Properties predicted by machine learning

Formula; Symmetry; Functional; Result
ZrCr2; Cmmm; ML-PBEsol+SOC; phonon-limited resistivity at 300 K 81 μΩ cm
CoMoO3·H2O; P2_1/c; ML-HSE06; electronic permittivity 4.29
Fe2O3Cl3; P4/mmm; ML-HSE06; estimated band gap 0.11 eV
cubic PbTiO3(100)/trigonal Te(10-10) interface; -; ML-r2SCAN+rVV10 with HSE06 band edges; valence offset (film less substrate) -1.34 eV